La14V2Zn50CrPt7 (P-6m2, No. 187); ML-r2SCAN; electron-phonon resistivity at 300 K: 111 μΩ·cm